Values estimated by a neural network for known or invented materials (not simulated directly)

ordered Sr0.6Ca0.4In0.8Ga1.2S4 [P1, no. 1], at 300 K | ML-r2SCAN+rVV10 | lattice thermal conductivity in 100 nm grains 0.65 W/(m K)
As2Ca4O19V7 [R-3m, no. 166], at 300 K | ML-r2SCAN+U | lattice thermal conductivity in 100 nm grains 2.38 W/(m K)
Cl4PtTl2 [P4/mmm, no. 123], at 300 K | ML-r2SCAN+rVV10 | lattice thermal conductivity in 100 nm grains 0.51 W/(m K)
Ba10O25P6 [P-6, no. 174], at 300 K | ML-r2SCAN | lattice thermal conductivity in 100 nm grains 0.73 W/(m K)
WPbF6 [R-3], at 300 K | ML-r2SCAN | lattice thermal conductivity in 100 nm grains 1.07 W/(m K)
K6BeAg3As2P3 [Cm], at 300 K | ML-r2SCAN | lattice thermal conductivity in 100 nm grains 0.68 W/(m K)
FMoO4Sm [R-3, no. 148], at 300 K | ML-r2SCAN | lattice thermal conductivity in 100 nm grains 1.45 W/(m K)
Gd5LaO9 [P2_1/c, no. 14], at 300 K | ML-r2SCAN | lattice thermal conductivity in 100 nm grains 2.43 W/(m K)
Al2BiGdO6 [Pm, no. 6], at 300 K | ML-r2SCAN | lattice thermal conductivity in 100 nm grains 3.54 W/(m K)
Mg5O13Sn3Te2 [P3m1, no. 156], at 300 K | ML-r2SCAN | lattice thermal conductivity in 100 nm grains 4.08 W/(m K)
ordered W0.5Mo0.5O2 [P-6m2, no. 187], at 300 K | ML-r2SCAN+rVV10 | lattice thermal conductivity in 100 nm grains 28.2 W/(m K)
GaLiSe2 [P-4m2, no. 115], at 300 K | ML-r2SCAN+rVV10 | lattice thermal conductivity in 100 nm grains 9.0 W/(m K)